Calculated results with some random noise added

Crystal	System	Theory	0/-3 thermodynamic level (from VBM) [eV]
monoclinic HfO2	N replacing an O atom beside Mg in place of one Hf atom	approximate HSE06	2.35